Estimates, from a fitted model

# ML-estimated volume per atom [Å³/atom]; ML-estimated H_V [gigapascals]
Cs0.6Na2.4ScSi2O7 is 13.3 6.2
rubidium tetraiodozincate (Rb2ZnI4) is 44 0.430
Hf0.2Ti0.8Se2 is 22 1.52
Cr3Y0.2La0.8N0.91 is 14.7 8.2
SrCoPt2O6 is 11.8 8.8
cesium tellurate (Cs2TeO4) is 23 1.64
P21/c BaAs0.9P0.1S3 is 27 1.31
C8H5NiO5 is 10.5 2.85
RbTaO(AsO4)Cl is 18.3 3.40
SrH6N4O6 is 10.4 1.12
Rb3Sn4Au is 39 1.08
CsY3Ti2F2O8 is 14.4 7.3
Ba3CrN4 is 19.6 4.46
InHf4Cl3 is 22 2.87
Tb2.2Y0.8Mn2C6 is 13.0 11.2
Pb1.48Ca0.52SnSbO6.5 is 13.6 5.4